Machine-learning estimates, not calculations

hexagonal Co(10-11)/orthorhombic MgTe2O5(010) by ML-r2SCAN+rVV10 (remark: this method failed a lab check: work of separation) => work of interfacial separation 1.23 J/m²
cubic ZrIr3(100)/cubic RbF(100) by ML-r2SCAN+rVV10 (remark: this method failed a lab check: work of separation) => work of interfacial separation 1.08 J/m²
Pm-3m HfRu(110) on Pmmn Ag3Sn(001) by ML-r2SCAN+rVV10 => work of interfacial separation 2.73 J/m²
P42/mnm MnO2(101) on P21/c La2Si2O7(001) by ML-r2SCAN+rVV10 => work of interfacial separation 1.58 J/m²
I4/mmm Ba4As2O(001) on F-43m ZnS(110) by ML-r2SCAN+rVV10 => work of interfacial separation 1.05 J/m²
Pm-3m YPd3(111) on R-3m Cs2O(0001) by ML-r2SCAN+rVV10 (remark: this method failed a lab check: work of separation) => work of interfacial separation 0.59 J/m²
orthorhombic MoO3(100)/trigonal SrSb2O6(10-12) by ML-r2SCAN+rVV10 => work of interfacial separation 0.37 J/m²
orthorhombic V3B4(110)/monoclinic BiS2(10-1) by ML-r2SCAN+rVV10 (remark: this method failed a lab check: work of separation) => work of interfacial separation 2.25 J/m²
fcc Pd(100)/orthorhombic BaZnF4(110) by ML-r2SCAN+rVV10 (remark: this method failed a lab check: work of separation) => work of interfacial separation 0.6 J/m²
D0a TaNi3(001)/1T-PtTe2(0001) by ML-r2SCAN+rVV10 => work of interfacial separation 1.93 J/m²
Fm-3m Ir(111) on P4/nmm TmOI(001) by ML-r2SCAN+rVV10 (remark: this method failed a lab check: work of separation) => work of interfacial separation 0.63 J/m²
tetragonal CdZnTe2(100) [zincblende (110)]/cubic GaAs(110) by ML-r2SCAN+rVV10 => work of interfacial separation 0.47 J/m²
tetragonal SrGa4(112)/trigonal Zr5Te6(10-11) by ML-r2SCAN+rVV10 => work of interfacial separation 0.76 J/m²
tetragonal CuAu(001)/hexagonal SrAs(10-10) by ML-r2SCAN+rVV10 (remark: this method failed a lab check: work of separation) => work of interfacial separation 1.92 J/m²
Tl(0001) on top of Al-ended Ti2AlC(0001) by ML-r2SCAN+rVV10 (remark: this method has passed no lab check, and failed one on pairs that react) => work of separation (WoS) 1.14 J/m²
tetragonal Pb2ZrTiO6(100) [perovskite (110)]/orthorhombic CaZrO3(001) by ML-r2SCAN+rVV10 => work of interfacial separation 2.36 J/m²
P63/mmc Nd(0001) on Fm-3m YH2(110) by ML-r2SCAN+rVV10 => work of interfacial separation 1.55 J/m²
P6/mmm YB2(10-11) on P63/mmc Tm(0001) by ML-r2SCAN+rVV10 => work of interfacial separation 2.73 J/m²
palmierite-type Sr3V2O8(0001)/tetragonal ScPO4(110) by ML-r2SCAN+rVV10 => work of interfacial separation 1.13 J/m²
hexagonal LaGa2(10-12)/monoclinic Li3TaO4(001) by ML-r2SCAN+rVV10 (remark: this method failed a lab check: work of separation) => work of interfacial separation 1.11 J/m²
wolframite InNbO4(010)/cubic C(100) by ML-r2SCAN+rVV10 => work of interfacial separation 2.44 J/m²
P6/mmm YB2(11-20) on Fm-3m KBr(110) by ML-r2SCAN+rVV10 (remark: this method failed a lab check: work of separation) => work of interfacial separation 0.58 J/m²
Fd-3m C(110) on I4/mmm Pr2O2Te(103) by ML-r2SCAN+rVV10 => work of interfacial separation 1.41 J/m²
rhombohedral MgPSe3(0001)/cubic Ge(111) by ML-r2SCAN+rVV10 => work of interfacial separation 0.36 J/m²